# Properties predicted by machine learning for materials that may not exist (not calculations)

Crystal  Symmetry  Theory  Hole effective mass m<sub>p</sub>* [mₑ]
C<sub>36</sub>H<sub>34</sub>N<sub>2</sub>SrO<sub>6</sub>  P-1, #2  ML-r2SCAN+rVV10  15.3